Machine-learning estimates, not calculations

At the ML-HSE06 level, O on C's site next to interstitial Cl in C (Fd-3m) shows a pair binding energy (O_C(0) + Cl_i(+1) → O_C–Cl_i(+1)) of 3.76 eV. According to ML-estimated HSE06, Sr on La's site next to Ta on La's site in hexagonal La2O3 has a charge-neutral pair binding energy of 4.27 eV. At the ML-predicted HSE06 level, P at a site normally held by In paired with the Fe_i defect at nearest-neighbour distance in bixbyite In2O3 shows a binding energy at E_F = the conduction band's bottom of 1.25 eV. According to ML-HSE06, a nearest-neighbor pair of a Be atom at an interstitial site and C at a Si site in α-quartz SiO2 has a pair binding energy for a Fermi level at the valence band's top of 0.15 eV.